Surrogate-model predictions

Task: estimate the ML-predicted r2SCAN+rVV10 result for R-3m NaHoS2(0001) on R-3 CrGeTe3(0001).
Answer: work of separation 0.27 J/m²

Q: What does ML-predicted r2SCAN+rVV10 give for a ThTe (110) (Pm-3m)/LiPd (10-10) (P-6m2) junction?
A: The work of separation is 2.55 J/m².